trigonal Ca₂SrP₂(10-10) surface (space group P-3m1), from the bulk band edges by ML-r2SCAN+rVV10 => ionization energy 3.2 eV
LiGaS2 (space group I-42d), (110) surface, from the bulk band edges by ML-HSE06 => ionization energy 7.1 eV
tetragonal InHg₂CuS₄(102) surface (space group I-42m), from the bulk band edges by ML-r2SCAN+rVV10 => ionization energy 5.4 eV
rhombohedral MnBi₆Se₁₀(0001) surface (space group R-3m), from the bulk band edges by ML-r2SCAN+rVV10 => ionization energy 5.6 eV
Li6LaAs3 (space group P63mc), (11-20) surface, from the bulk band edges by ML-r²SCAN => ionization energy 3.6 eV
CuO (space group Fm-3m), (210) surface, from the bulk band edges by ML-r²SCAN => ionization energy 5.3 eV
monoclinic Ru₂V₂MnF₁₅(11-1) surface (space group P2₁/c), from the bulk band edges by ML-HSE06 => ionization energy 7.6 eV
Sn3Te2S10 (space group C2/m), (201) surface, from the bulk band edges by ML-HSE06 => ionization energy 6.4 eV
rhombohedral Bi₁₅Ba₂₄SbO₆₄(0001) surface (space group R3m), from the bulk band edges by ML-r²SCAN => ionization energy 4.6 eV
triclinic CaZn₂As₂O₈(010) surface (space group P-1), from the bulk band edges by ML-r²SCAN => ionization energy 7.7 eV
monoclinic Pb₂TiO₉As₂(001) surface (space group P2₁/c), from the bulk band edges by ML-r²SCAN => ionization energy 6.9 eV
CaVO2(PO4) (space group P21/c), (100) surface, from the bulk band edges by ML-r²SCAN => ionization energy 8.5 eV
monoclinic Al₇TmN₈(011) surface (space group P2), from the bulk band edges by ML-r²SCAN (remark: 4f levels left out) => ionization energy 5.3 eV
orthorhombic In₂Ba₃P₄(110) surface (space group Pnnm), from the bulk band edges by ML-HSE06 => ionization energy 3.3 eV
orthorhombic ScC₆N₉(150) surface (space group Cmcm), from the bulk band edges by ML-HSE06 => ionization energy 7.8 eV
rhombohedral NpCs₃O₂I₄(10-17) surface (space group R3), from the bulk band edges by ML-r2SCAN+rVV10 => ionization energy 4.9 eV
orthorhombic Na₂UO₅In(100) surface (space group Cmcm), from the bulk band edges by ML-r2SCAN+U => ionization energy 3.7 eV
monoclinic Be₂Li₂O₃(11-1) surface (space group C2/c), from the bulk band edges by ML-HSE06 => ionization energy 6.4 eV
orthorhombic TiZnGeO₄(110) surface (space group Cmcm), from the bulk band edges by ML-r2SCAN+U => ionization energy 5.6 eV
monoclinic SnSr₂SbP(10-1) surface (space group P2₁/m), from the bulk band edges by ML-r2SCAN+rVV10 => ionization energy 3.7 eV
orthorhombic MoFeCsO₅(100) surface (space group Cmcm), from the bulk band edges by ML-r2SCAN+rVV10 => ionization energy 6.2 eV
triclinic Ag₂₃AuBO₃₂As₇(010) surface (space group P1), from the bulk band edges by ML-r²SCAN => ionization energy 5.8 eV
monoclinic AgSbO₄H₂(10-1) surface (space group P2₁/c), from the bulk band edges by ML-HSE06 => ionization energy 6.9 eV
trigonal SnZrGeO₆(10-12) surface (space group P321), from the bulk band edges by ML-r²SCAN => ionization energy 8.1 eV